Estimates for ideal, clean interfaces

ML-predicted r2SCAN+rVV10 run on PtSi(100) [Pnma]/Tc(0001) [P6_3/mmc] finished: work of separation (WoS) = 4 J/m2
ML-predicted r2SCAN+rVV10 run on HfN(100) [Fm-3m]/TiSi2(010) [Cmcm] finished: work of separation (WoS) = 2.65 J/m2
ML-predicted r2SCAN+rVV10 run on Ta2C(01-11) [P-3m1]/Ba3SnO(100) [Pm-3m] finished: work of separation (WoS) = 2 J/m2
ML-predicted r2SCAN+rVV10 run on Pbam Y4C5(110) on Pm-3m AuZn(100) finished: work of separation (WoS) = 2.06 J/m2